Estimates, from a fitted model

ML-estimated fundamental gap [eV]:
F$_6$Cl$_6$: 3.67
Cs4Zr3O15: 4.70
CdSiAg$_2$Se$_4$ (I-42m, tetragonal): 1.94
Cs$_{1.98}$K$_{0.02}$AgYI$_6$: 3.30
NaBaAsS$_4$ (Ama2, orthorhombic): 2.92
fergusonite-type europium tantalate: 4.48
Mg$_{1.99}$Li$_{0.01}$Ge$_{0.8}$Sn$_{0.2}$: 0.57
lithium tin palladium selenide Li$_2$Sn$_{0.9}$Pd$_{0.1}$Se$_3$: 1.61
strontium cerium zirconium sulfide Sr$_2$CeZrS$_6$: 1.38
indium gallium phosphide In$_{0.65}$Ga$_{0.35}$P: 1.77
Li0.8Ca0.2Ge1.95Ga0.05N3: 3.67
Ca(HgN)$_2$: 1.09
SrTa$_2$Yb$_{0.2}$Bi$_{1.8}$O$_9$: 4.07
thallium aluminum chromium oxide TlAl$_{0.31}$Cr$_{0.69}$O$_3$: 2.12
Rb$_2$Sn$_{0.97}$Pb$_{0.03}$Br$_3$Cl$_3$: 3.07
Bi$_{0.63}$Sb$_{1.37}$Te$_{1.3}$Se$_{1.7}$: 0.27
Ta$_{0.5}$Hf$_{0.28}$N$_{0.72}$O$_{1.5}$: 2.72
Al0.04Ga0.96N: 3.42
LiAlSn: 0.56
Ni(LaO$_3$)$_2$: 1.23
HfS$_{1.91}$Te$_{0.09}$: 1.52
aluminum gallium oxide Al$_{1.7}$Ga$_{0.3}$O$_3$: 7.98
barium strontium oxide Ba$_{0.92}$Sr$_{0.08}$O: 4.19
TiO1.4S0.6 (Pbcn): 1.47
Zn0.58Mn0.42Al2Se4: 3.16
strontium calcium tungsten oxide Sr$_{0.49}$Ca$_{0.51}$WO$_4$: 4.72
In8S2.66Te12.34: 1.08
LiH$_3$SO$_5$: 7.79
Na$_2$Ce(PS$_4$)$_2$: 2.35
LiSc(BrO3)4: 5.10
Cs2MgHgI6: 2.49
Sr$_2$Mg(HoO$_3$)$_2$: 5.75